Estimated by a model fitted to DFT

Compound	Case	Functional	Result
4H-SiC	nearest-neighbor pair of tellurium substituting for carbon and magnesium on the silicon site	ML-HSE06	complex binding energy for total charge +1 2 eV
monoclinic HfO2	Ti on Hf's site next to interstitial H	ML-estimated HSE06	binding energy in the neutral charge state 2.28 eV